Within ML-r²SCAN, YLi [Cmcm] is found to have an ε″ (interband, 3 eV) of 5.46.
Fe9Be9AlSi8 [P3m1] was studied in ML-r²SCAN, where its ε″ (interband, 3 eV) equals 13.9.
Sr5Ca2Zn5 [C2/m] was studied in ML-r²SCAN, where its ε″ (interband, 3 eV) equals 3.50.
Mg8Rh2La [P21/c] was studied in ML-r²SCAN, where its ε″ (interband, 3 eV) equals 10.0.